Machine-learning estimates, not calculations

Compound & System & Functional & Migration barrier [eV] \\
\hline
β-Ga2O3 & Pd_i diffusion, charge state +2 & estimated HSE & 0.89 \\